# ML estimates for real and hypothetical materials

When a-Hf₀.₇Mg₀.₂₇La₀.₀₃Ox is calculated with ML-r²SCAN+rVV10 (remark: a learned potential made the glass), the Young's modulus is 142 GPa.
When Zr4Rh3Ir (I4/mmm) is calculated with ML-r2SCAN meta-GGA, the plasma frequency is 5.61 eV.
When a fcc Cu(111)/orthorhombic perovskite BaTiO₃(100) stack is calculated with ML-r²SCAN+rVV10 with HSE06 band edges (remark: this method failed a lab check), the Schottky barrier to the conduction band is 0.22 eV.
When trigonal BaMg₂Bi₂(0001)/tetragonal TeO₂(101) is calculated with ML-r²SCAN+rVV10 with HSE06 band edges, the ΔE_v (BaMg₂Bi₂ relative to TeO₂) is 3.29 eV.
We ran ML-r2SCAN meta-GGA on ScHf2GaC2Bi2 (R3m) and found that its estimated energy band gap is 0.00 eV.
We ran ML-r²SCAN+rVV10 on orthorhombic Ru₂P₂S (Pnma) and found that its enthalpy of formation is -0.57 eV atom⁻¹.
When Sb(0001)/1L ZrNCl is calculated with ML-r²SCAN+rVV10 with HSE06 band edges (remark: this method failed a lab check), the Schottky barrier to the conduction band is 0.22 eV.
When a-Ge–Sb–Te–Se (7 at.% Ge, 16 at.% Sb, 62 at.% Te and 15 at.% Se) is calculated with ML-r2SCAN meta-GGA (remark: a learned potential made the glass), the zero-frequency dielectric constant is 34.2.
We ran ML-r²SCAN+rVV10 with HSE06 band edges on a Cl-for-S substitution in orthorhombic GeS (Pnma) (in the growth environment that most promotes this defect) (remark: further charges may be stable) and found that its defect formation energy E^f for a mid-gap Fermi level is 0.88 eV.
When a-Ta₀.₅₄Bi₀.₂₈La₀.₀₉Ti₀.₀₉Ox is calculated with ML-r2SCAN meta-GGA (remark: a learned potential made the glass), the zero-frequency dielectric constant is 23.5.
When amorphous Ti59W31In10 oxide is calculated with ML-r²SCAN+rVV10 (remark: a learned potential made the glass), the Young's modulus is 77 GPa.
When the junction between AlAs₀.₁₂₅P₀.₈₇₅ and ZnS (substrate: Al₀.₁₂₅Ga₀.₈₇₅P(001)) is calculated with ML-HSE06 + spin-orbit coupling (remark: this method failed a lab check), the ΔE_v (AlAs₀.₁₂₅P₀.₈₇₅ relative to ZnS) is 0.72 eV.
When the (100) surface of Ge17Se2 (P-4m2) is calculated with ML-RPBE, the energy of adsorption of COOH (GGA-RPBE) is -0.52 eV.
We ran ML-HSE06 hybrid DFT on a Br-for-O substitution in tetragonal ErPO₄ (P4̄2c) (remark: further charges may be stable; 4f levels left out) and found that its acceptor ionization energy (0/−) is 4.94 eV.
We ran ML-r²SCAN with HSE06 band edges on Mo₂N in contact with CdSe(101̄0) (remark: this method failed a lab check) and found that its Schottky barrier to the conduction band is -0.15 eV.
When the junction between CdSe and GaSb (substrate: ZnTe(001)) is calculated with ML-HSE06 + spin-orbit coupling (remark: this method failed a lab check), the ΔE_v (CdSe relative to GaSb) is -1.44 eV.
We ran ML-r2SCAN meta-GGA on the (120) surface of CuZn2GaS4 (I-4) and found that its ionization potential is 5.44 eV.
We ran ML-r²SCAN with HSE06's shift on a-Ge–As–Se (60 at.% Ge, 6 at.% As and 34 at.% Se) (remark: a learned potential made the glass; this method failed a lab check) and found that its estimated optical gap E_opt from Tauc extrapolation is 0.53 eV.
When tetragonal CaNi₂GeAs (I4mm) is calculated with ML-r2SCAN meta-GGA, the ρ(300 K) is 25.1 micro-ohm cm.
We ran ML-r2SCAN meta-GGA on monoclinic lanthanum gallium nitride (La₂GaN₃) (C2/c) and found that its static dielectric constant ε_0 is 38.1.
We ran ML-r2SCAN meta-GGA on InAlMoO6 (P42nm) and found that its high-frequency relative permittivity is 5.45.
When triclinic Sr₃Mn₃Cr₃MoO₁₇ (P1) is calculated with ML-r²SCAN, quasi-harmonic to first order, the r2SCAN-calculated average linear thermal expansivity at T = 300 K is 7.1 10⁻⁶/K.
We ran ML-r²SCAN with HSE06 band edges on a F-for-O substitution in orthorhombic CaBi₆O₄(PO₄)₄ (F222) (remark: further charges may be stable) and found that its ε(+/0) − E_v is 3.91 eV.
When Bi(0001) on top of Sr-ended SrHfO₃(010) is calculated with ML-r²SCAN+rVV10 with HSE06 band edges, the Schottky barrier to the conduction band is 3.57 eV.